ML estimates for possibly hypothetical materials (not calculations):

Calculations on the cesium tin fluoride Cs2SnF4 in Cmcm with ML-r2SCAN, quasi-harmonic to first order yield a mean linear thermal expansion at 300 K by r2SCAN of 30.8 10⁻⁶/K.